A fitted model's guesses for possibly hypothetical materials

ML-r²SCAN+rVV10 predicts that As3Ba6Bi3NSbZn4 in R-3m, No. 166 has a luminous transmittance of a 10 nm thick film of 30 %.
ML-r2SCAN predicts that Ge2Pd2PtRh in Pmc21, No. 26 has a luminous transmittance of a 10 nm thick film of 24 %.
ML-r2SCAN predicts that Pt4TaZn3 in P4/mmm, No. 123 has a luminous transmittance of a 10 nm thick film of 25 %.
ML-r2SCAN predicts that Ta2Mn2P in Cmmm has a luminous transmittance of a 10 nm thick film of 18 %.
ML-r2SCAN predicts that Al2Cu4SrZr in P-6m2, No. 187 has a luminous transmittance of a 10 nm thick film of 27 %.
ML-r2SCAN gives Cu3NiO4 in I-42m, No. 121 a luminous transmittance of a 10 nm thick film of 66 %.
ML-r2SCAN predicts that Sc6ClRh3S2 in C2/m has a luminous transmittance of a 10 nm thick film of 36 %.
ML-r²SCAN+U predicts that In2MnO4 in Imma, No. 74 has a luminous transmittance of a 10 nm thick film of 89 %.
ML-r2SCAN predicts that Ca4Pt3Rh9Sr2 in Amm2, No. 38 has a luminous transmittance of a 10 nm thick film of 25 %.
ML-r2SCAN predicts that N4Sb2W in Immm, No. 71 has a luminous transmittance of a 10 nm thick film of 43 %.
ML-r²SCAN+rVV10 gives Bi2CNTe4Y8 in Fmm2, No. 42 a luminous transmittance of a 10 nm thick film of 47 %.
ML-r2SCAN gives Au8MnNi2Rh in F222, No. 22 a luminous transmittance of a 10 nm thick film of 24 %.